Task: estimate the ML-DFT-r2SCAN result for the gallium titanium oxide Ga₂TiO₅ in No. 62 (calculated at 300 K).
Answer: lattice thermal conductivity (c) 3.9 W/(m K)

Q: What does ML-DFT-r2SCAN give for BAlO₃ in No. 62 (calculated at 300 K)?
A: The lattice thermal conductivity (c) is 28.5 W/(m K).

Task: estimate the ML-DFT-r2SCAN result for the iridium antimonide IrSb₂ in No. 14 (calculated at 300 K).
Answer: lattice thermal conductivity (c) 19.5 W/(m K)

Q: What does ML-r2SCAN+rVV10 give for the mercury thorium telluride Hg₄ThTe₄ in No. 12 (calculated at 300 K)?
A: The lattice thermal conductivity (c) is 0.40 W/(m K).

Task: estimate the ML-DFT-r2SCAN result for the manganese hafnium sulfide MnHf₃S₈ in No. 166 (calculated at 300 K).
Answer: lattice thermal conductivity (c) 2.19 W/(m K)

Q: What does ML-DFT-r2SCAN give for TmBi₂O₄Cl in No. 123 (calculated at 300 K)?
A: The lattice thermal conductivity (c) is 1.44 W/(m K).

Task: estimate the ML-DFT-r2SCAN result for the lithium platinum oxide Li₂PtO₃ in No. 15 (calculated at 300 K).
Answer: lattice thermal conductivity (c) 3.40 W/(m K)

Task: estimate the ML-r2SCAN+U result for Ta4CuPt3O16 in P21 (at 300 K).
Answer: lattice thermal conductivity (c) 5.2 W/(m K)

Q: What does ML-r2SCAN+U give for Ni₅(SeO₃)₄Cl₂ in No. 2 (calculated at 300 K)?
A: The lattice thermal conductivity (c) is 2.25 W/(m K).

Q: What does ML-r2SCAN+rVV10 give for KDyMgBe₂Zn₃Te₈ in No. 105 (calculated at 300 K)?
A: The lattice thermal conductivity (c) is 0.67 W/(m K).

Q: What does ML-DFT-r2SCAN give for Sc3Ti2V2O11 in P1 (at 300 K)?
A: The lattice thermal conductivity (c) is 8.5 W/(m K).

Task: estimate the ML-DFT-r2SCAN result for the sodium calcium arsenide NaCaAs in No. 189 (calculated at 300 K).
Answer: lattice thermal conductivity (c) 3.6 W/(m K)

Task: estimate the ML-DFT-r2SCAN result for MgSn(SO4)2 in C2/m (at 300 K).
Answer: lattice thermal conductivity (c) 1.17 W/(m K)

Task: estimate the ML-r2SCAN+rVV10 result for FrLi₃SeS in No. 2 (calculated at 300 K).
Answer: lattice thermal conductivity (c) 1.15 W/(m K)

Task: estimate the ML-DFT-r2SCAN result for the cesium potassium lead fluoride CsKPbF₆ in No. 149 (calculated at 300 K).
Answer: lattice thermal conductivity (c) 0.62 W/(m K)

Q: What does ML-DFT-r2SCAN give for the strontium calcium indium phosphide Sr₂CaIn₂P₄ in No. 12 (calculated at 300 K)?
A: The lattice thermal conductivity (c) is 1.66 W/(m K).